Output of a DFT surrogate (not simulated directly)

crystal	symmetry	case	theory	remark	result
tetragonal As2 Be1 Si1	I$\bar{4}$2d, no. 122	at 300 kelvin	ML-r2SCAN	-	monoisotopic lattice thermal conductivity 130 W/(m K)
Nb3PtN	Cmcm	-	ML-r2SCAN	-	ω$_p$ 3.3 eV
orthorhombic Au2 B4 O12 Sr3	Cmmm, no. 65	-	ML-r2SCAN	-	static dielectric constant 7
CuAu(101) coating on polar orthorhombic hafnia-type zirconia(210)	-	-	ML-r2SCAN+rVV10 with HSE06 band edges	-	n-type SBH 2.4 eV
(31$\bar{1}$)-oriented monoclinic Ge1 Sc6 surface	C2/m, no. 12	-	ML-r2SCAN	-	fluorine adsorption energy calculated with the r²SCAN functional -3.5 eV
monoclinic Al2 Cu1 O6 Si1	C2/c, no. 15	-	ML-r2SCAN	without LO-TO splitting	top zone-centre optical mode 1065 cm⁻¹
(001)-oriented orthorhombic Co4 Ga3 Sc2 surface	Cmce, no. 64	-	ML-r2SCAN	-	surface energy γ 1.7 J m⁻²
amorphous SiO2/HfO2 with an oxide layer of 75% Sr and 25% Y	-	-	ML-r2SCAN	a learned potential made the glass; this method failed a lab check; the HfO2 is largely crystalline	ΔVt -1.01 V
Se-Sb-Ge glass (39 at.% Sb and 16 at.% Ge, balance Se)	-	-	ML-r2SCAN	a learned potential made the glass	zero-frequency dielectric constant 26
molybdenum dioxide (100) (P4$_2$/mnm) deposited on Sr$_2$PdO$_3$(001) (Immm)	-	-	ML-r2SCAN+rVV10 with HSE06 band edges	this method failed a lab check	n-type SBH 1.2 eV
copper(II) sulfide/InGaP$_2$(001)	-	-	ML-r2SCAN	-	energy per unit interface area 0.2 J m⁻²
Ru2Si on 3C-SiC(001)	-	-	ML-r2SCAN	-	energy per unit interface area 1.6 J m⁻²